Machine-learning estimates (not simulated directly)

[ML-HSE06+SOC] interface of GaSb with CdxMg1−xS (x = 0.5625) on InP(001) (remark: this method failed a lab check): conduction-band edge of the second layer above that of the first layer = -0.4 eV
[ML-HSE06+SOC] interface of Si0.65625Ge0.21875Sn0.125 with GaAs1−xPx (x = 0.5) on Al0.625Ga0.375As(110) (remark: this method failed a lab check): conduction-band edge of the second layer above that of the first layer = 0.4 eV
[ML-HSE06+SOC] interface of GaP with GaAs1−xSbx (x = 0.5) on InAs(110) (remark: this method failed a lab check): conduction-band edge of the second layer above that of the first layer = 0.2 eV
[ML-HSE06+SOC] interface of ZnxCd1−xSe (x = 0.3125) with InxAl1−xAs (x = 0.0625) on ZnS0.0625Te0.9375(001) (remark: this method failed a lab check): conduction-band edge of the second layer above that of the first layer = 0.6 eV
[ML-HSE06+SOC] interface of AlxGa1−xP (x = 0.5625) with AlxGa1−xP (x = 0.625) on GaP(001) (remark: this method failed a lab check): conduction-band edge of the second layer above that of the first layer = 0.0 eV
[ML-HSE06+SOC] interface of Hg0.1875Cd0.25Mg0.5625Te with AlAs1−xSbx (x = 0.875) on GaSb(001) (remark: this method failed a lab check): conduction-band edge of the second layer above that of the first layer = 0.3 eV
[ML-HSE06+SOC] InP/ZnSe0.875Te0.125 on GaAs(001) (remark: this method failed a lab check): conduction-band edge of the second layer above that of the first layer = 0.4 eV
[ML-HSE06+SOC] interface of GaAs with InxGa1−xP (x = 0.625) on GaAs0.8125Sb0.1875(001) (remark: this method failed a lab check): conduction-band edge of the second layer above that of the first layer = 0.1 eV
[ML-HSE06+SOC] interface of In0.5625Al0.4375As0.125P0.875 with Al0.875Ga0.125As0.3125Sb0.6875 on In0.375Ga0.625As(001) (remark: this method failed a lab check): conduction-band edge of the second layer above that of the first layer = 0.1 eV
[ML-HSE06+SOC] interface of InxAl1−xAs (x = 0.625) with In0.5Ga0.5As0.75Sb0.25 on In0.75Al0.25As(001) (remark: this method failed a lab check): conduction-band edge of the second layer above that of the first layer = -0.3 eV
[ML-HSE06+SOC] interface of Si1−xGex (x = 0.90625) with AlP on GaAs(001) (remark: this method failed a lab check): conduction-band edge of the second layer above that of the first layer = -0.5 eV
[ML-HSE06+SOC] interface of AlP with AlxGa1−xAs (x = 0.375) on InP(001) (remark: this method failed a lab check): conduction-band edge of the second layer above that of the first layer = 0.3 eV
[ML-HSE06+SOC] interface of InxGa1−xAs (x = 0.8125) with InAs1−xSbx (x = 0.25) on InP(001) (remark: this method failed a lab check): conduction-band edge of the second layer above that of the first layer = 0.0 eV
[ML-HSE06+SOC] Al0.625Ga0.375As/In0.125Al0.875As on GaAs(001) (remark: this method failed a lab check): conduction-band edge of the second layer above that of the first layer = -0.2 eV
[ML-HSE06+SOC] interface of In0.1875Ga0.8125As0.1875P0.8125 with ZnS1−xSex (x = 0.8125) on GaAs(001) (remark: this method failed a lab check): conduction-band edge of the second layer above that of the first layer = -0.1 eV
[ML-HSE06+SOC] In0.5Ga0.5As/In0.8125Ga0.1875As0.8125P0.1875 on ZnSe(001) (remark: this method failed a lab check): conduction-band edge of the second layer above that of the first layer = -0.1 eV